tetragonal ScIrRuAu3 [P-42m, #111], (1 0 1) surface / ML-r2SCAN / work function 4.69 eV
TaPdTe2 [I4/mmm], (114) surface / ML-r2SCAN / work function 4.50 eV
TiIrZn [P63/mmc], (10-12) surface / ML-r2SCAN / work function 4.26 eV
orthorhombic La3Zr2Sr2Sb [Cmcm, #63], (0 1 0) surface / ML-r2SCAN / work function 2.53 eV